Predictions of a model fitted to DFT

Calculations on Sr3ZnTi5O14 in P321 with ML-r²SCAN yield an estimated band gap of 3.38 eV.
With ML-r²SCAN, we obtain for BeP<sub>4</sub>SSc<sub>4</sub> in I4/mmm an estimated band gap of 0.00 eV.